Q: What does ML-DFT (r2SCAN) give for glassy Y-Si-Sr-O (cation ratio Y:Si:Sr = 57:31:12) (remark: a learned potential made the glass)?
A: The formation energy is -3.47 eV/atom.

Task: estimate the ML-r2SCAN+D3 result for glassy aluminum-gallium-selenium (28 at.% Al, 20 at.% Ga and 52 at.% Se) (remark: a learned potential made the glass).
Answer: formation energy -0.80 eV/atom

Task: estimate the ML-DFT (r2SCAN) result for glassy (Ga0.45Sc0.43Al0.12)2O3 (remark: a learned potential made the glass).
Answer: formation energy -2.92 eV/atom

Task: estimate the ML-DFT (r2SCAN) result for glassy Al20.1Si14.7Sr3.9O57.7N3.7 (remark: a learned potential made the glass).
Answer: formation energy -2.95 eV/atom

Q: What does ML-r2SCAN+D3 give for amorphous Ge32Si68 (remark: a learned potential made the glass)?
A: The formation energy is -0.42 eV/atom.

Task: estimate the ML-DFT (r2SCAN) result for glassy Sr-La-Al-Si-O (cation ratio Sr:La:Al:Si = 32:28:24:16) (remark: a learned potential made the glass).
Answer: formation energy -3.32 eV/atom

Q: What does ML-DFT (r2SCAN) give for amorphous Ga66Al34 oxynitride with 27% N (remark: a learned potential made the glass)?
A: The formation energy is -2.06 eV/atom.

Task: estimate the ML-DFT (r2SCAN) result for amorphous Si91La7Ta2 oxide (remark: a learned potential made the glass).
Answer: formation energy -2.98 eV/atom

Q: What does ML-r2SCAN+D3 give for glassy gallium-antimony-selenium-sulfur (4 at.% Ga, 35 at.% Sb, 55 at.% Se and 6 at.% S) (remark: a learned potential made the glass)?
A: The formation energy is -0.22 eV/atom.

Q: What does ML-DFT (r2SCAN) give for glassy La15.1Al12.8Si10.9O56.3N4.9 (remark: a learned potential made the glass)?
A: The formation energy is -3.17 eV/atom.

Q: What does ML-DFT (r2SCAN) give for glassy Ta-Ga-Al-O (cation ratio Ta:Ga:Al = 50:42:8) (remark: a learned potential made the glass)?
A: The formation energy is -2.72 eV/atom.

Q: What does ML-r2SCAN+D3 give for amorphous Ge35Te50S15 (remark: a learned potential made the glass)?
A: The formation energy is -0.02 eV/atom.